Estimates, from a fitted model

Columns: ML-estimated energy gap [electron-volts]; ML-estimated average volume per atom [Å³]
InGa₀.₈₅Al₀.₁₅Cu₂Te₄ = 1.19, 28.2
Sr4Sb3Se8Br = 1.39, 28.6
Na₂Si₂Mg₃O₈ = 6.85, 11.15
Fe₂BSb₂.₇₅Ta₀.₂₅O₁₂ = 2.67, 11.75
Te₈AuSe₅ = 0.72, 29.3
MnSe0.92Te0.08 = 2.69, 23.9
CdAl₃₀Te₄₆ = 2.03, 31.9
TbP0.01N0.99 = 1.44, 15.03
Ga₂Ba₃Cl₂O₅ = 4.58, 19.43
Tb3Si2Se8I = 2.06, 25.8
La₃Ag₀.₇₇₉SnCu₀.₀₄₁S₇ = 2.37, 23.8
CuAs2 = 0.99, 18.39
Cs₂Sb₂WS₆ = 1.93, 29.5
RuS₀.₅₇₆Se₁.₃₄₄ = 1.02, 16.56
KRbZrS3 = 2.48, 28.7
Cs3AlAs1.94P0.06 = 1.33, 38.8